{"formula": "CsAsO2", "sg": "C2/c", "case": "(100) surface, from the bulk band edges", "xc": "ML-HSE06 hybrid DFT", "electron affinity [eV]": 0.76}
{"formula": "ordered Ga0.2In0.8P", "sg": "#44", "case": "(100) face, from the bulk band edges", "xc": "ML-HSE06 hybrid DFT", "electron affinity [eV]": 4.01}
{"formula": "ZnPdF6", "sg": "R-3", "case": "(0001) surface, from the bulk band edges", "xc": "ML-r2SCAN meta-GGA", "electron affinity [eV]": 8.07}
{"formula": "SrSO3", "sg": "#11", "case": "(001) face, from the bulk band edges", "xc": "ML-HSE06 hybrid DFT", "electron affinity [eV]": 0.60}
{"formula": "NbO2", "sg": "#88", "case": "(100) face, from the bulk band edges", "xc": "ML-HSE06 hybrid DFT", "electron affinity [eV]": 3.87}
{"formula": "ScVO4", "sg": "#63", "case": "(011) face, from the bulk band edges", "xc": "ML-r2SCAN meta-GGA", "electron affinity [eV]": 4.95}
{"formula": "KTb2CuS4", "sg": "#63", "case": "(001) face, from the bulk band edges", "xc": "ML-HSE06 hybrid DFT", "remark": "4f levels left out", "electron affinity [eV]": 3.39}
{"formula": "Ca2CuAsCO7", "sg": "Cm", "case": "(001) surface, from the bulk band edges", "xc": "ML-r2SCAN meta-GGA", "electron affinity [eV]": 3.45}
{"formula": "Dy3CrSb2Se9", "sg": "#215", "case": "(111) face, from the bulk band edges", "xc": "ML-HSE06 hybrid DFT", "remark": "4f levels left out", "electron affinity [eV]": 4.25}
{"formula": "YMoN3", "sg": "C2/c", "case": "(110) surface, from the bulk band edges", "xc": "ML-HSE06 hybrid DFT", "electron affinity [eV]": 3.42}
{"formula": "Mg6Ti3Mn3Po8O8", "sg": "Pna21", "case": "(110) surface, from the bulk band edges", "xc": "ML-r2SCAN+U", "electron affinity [eV]": 3.66}
{"formula": "Ba3Ga2Te6", "sg": "#15", "case": "(11-1) face, from the bulk band edges", "xc": "ML-HSE06 hybrid DFT", "electron affinity [eV]": 2.83}